Machine-learning estimates, not calculations

Compound, Theory, Remark, Work of separation W_sep [J/m^2]
Pm-3m PdCu3(111) on Fm-3m Al(111), surrogate r2SCAN+rVV10, -, 3.3
K(110) on HfO2(210) (polar orthorhombic hafnia structure), surrogate r2SCAN+rVV10, this method failed a lab check: a work of adhesion's change between two substrates, 0.8
ZrIr3(111) on BaMg2Sb2(0001), surrogate r2SCAN+rVV10, this method failed a lab check: work of separation, 2.1
Pnma Ca2Si(001) on P-3m1 AgScSe2(10-12), surrogate r2SCAN+rVV10, -, 1.2
Cs2HgO2(001) on cubic BN(110), surrogate r2SCAN+rVV10, -, 0.4
TaNi2(001) on MoGe2(100), surrogate r2SCAN+rVV10, -, 3.8
TiGa3(001) on Li3N(10-10), surrogate r2SCAN+rVV10, this method failed a lab check: work of separation, 2
Pm-3m Ni3Si(110) on Fm-3m Co2FeAl(110), surrogate r2SCAN+rVV10, -, 4.3
WSi2(110) on K2S(111), surrogate r2SCAN+rVV10, this method failed a lab check: work of separation, 0.5
P21/m NbSe3(001) on Pm-3m CoAl(110), surrogate r2SCAN+rVV10, -, 1.7
Sn(110) on Na2PtO2(001), surrogate r2SCAN+rVV10, this method failed a lab check: work of separation, 0.5
Al(110) on Ca4As2O(001), surrogate r2SCAN+rVV10, this method failed a lab check: work of separation, 0.9
Fe2B(101) on hexagonal NbN(10-12), surrogate r2SCAN+rVV10, -, 3.7
P-6m2 MoP(10-10) on Pbca HfO2(010), surrogate r2SCAN+rVV10, this method failed a lab check: work of separation, 1.5
LaRh2(100) on BaWO4(001), surrogate r2SCAN+rVV10, this method failed a lab check: work of separation, 1
P63/mmc Ti(0001) on Pm-3m LaPd3(110), surrogate r2SCAN+rVV10, -, 4.1